amorphous Al68La21Fe11 oxide; ML-r2SCAN+rVV10 (remark: a learned potential made the glass); mass per unit volume 4.21 g/cm³
amorphous hafnium aluminum zirconium oxide (Al/(Hf+Al+Zr) = 0.36, Zr/(Hf+Al+Zr) = 0.17); ML-r2SCAN+rVV10 (remark: a learned potential made the glass); mass per unit volume 6.94 g/cm³
amorphous Ag–Sb–Te (15 at.% Ag, 53 at.% Sb and 32 at.% Te); ML-r2SCAN+rVV10 (remark: a learned potential made the glass); mass per unit volume 6.48 g/cm³
amorphous In–Si–Te–S (7 at.% In, 7 at.% Si, 5 at.% Te and 81 at.% S); ML-r2SCAN+rVV10 (remark: a learned potential made the glass); mass per unit volume 2.60 g/cm³